Predictions of a model fitted to DFT for real and hypothetical materials (not calculations):

Calculations on orthorhombic BiGeSe in Pnma (at a temperature of 300 K) with ML-r²SCAN+rVV10 yield a lattice thermal diffusivity (D_lat) of 1.42 mm²/s.